* LaPtBi (P63/mmc): ML-r²SCAN absorption of a small sphere in water (400 to 700 nm) 13.4 μm²/μm³
* monoclinic Sr-Bi compound SrBi2 (P2_1/m): ML-r2SCAN+rVV10 states at Fermi level 0.207 per eV per atom
* hexagonal lutetium cobalt silicide LuCo4Si (P-6m2): ML-r²SCAN size of the spin polarisation at Fermi level 39.0 %
* tetragonal sodium potassium vanadium sulfide NaK2VS4 (I-42m): ML-r2SCAN+rVV10 cohesive energy 3.80 eV/atom
* cubic GeAl7 (Fm-3m): ML-r²SCAN interband ε2 (0.75 eV) 108
* monoclinic calcium zinc nitride Ca2ZnN (Pm): ML-r²SCAN interband ε2 (0.5 eV) 9.2
* orthorhombic Sc12Si3Ru3O17 (Imma): ML-r²SCAN log moment slope with log volume 1.65
* Im-3m lithium(110)/F-43m zinc sulfide (111)A, lattice match 2: ML-r2SCAN+rVV10 with HSE06 band edges (remark: this method failed a lab check) hole barrier 2.62 eV
* Li3TlGa2O6 (Cm): ML-r²SCAN vibrational free energy (298 K) 40 meV/atom
* tetragonal BaNb2In2Ni2O11 (I4_1/acd): ML-r2SCAN+U Young's modulus 182 GPa
* YGaTeSe (R3m): ML-r2SCAN+rVV10 Debye temperature 204 K
* Pa2PdSi3 (P6/mmm): ML-r²SCAN absorption of a small sphere in water (400 to 700 nm) 12.9 μm²/μm³